Surrogate-model predictions

## baddeleyite-type HfO$_2$, lithium in an interstitial position next to fluorine in an interstitial position
ML-estimated HSE06 results
remark: shallow levels aren't counted
transition level above valence band (+1/0): 1.04 eV